| Crystal | Symmetry | Theory | Intrinsic resistivity at 300 K [μΩ·cm] |
|---|---|---|---|
| BaPdAlSi2 | C2/c | ML-r²SCAN | 31.5 |
| Dy2ZnGe | P63/mmc | ML-GGA-PBEsol | 88 |
| In4Ga8Ni3Pd9 | Pc | ML-GGA-PBEsol | 17.4 |
| Y6AlNi2 | Immm | ML-r²SCAN | 218 |
| Mg5Ga2Sn2 | Cmce | ML-r²SCAN | 30.3 |
| Mn40CuSi2Pd14Au7 | P4/mmm | ML-r²SCAN | 36.4 |
| La3Al2Ga3C5 | P42/mnm | ML-r²SCAN | 58 |
| ZnGa3Au8 | Cmc21 | ML-r²SCAN | 26.7 |
| Sr2Ir | Fm-3m | ML-PBEsol + SOC | 47 |
| Co2HfGa | Fm-3m | ML-GGA-PBEsol | 14.1 |
| Y2AlGe | Amm2 | ML-r²SCAN | 38.9 |
| ordered ZrGe1.5Si0.5 | Pmma | ML-r²SCAN | 21.9 |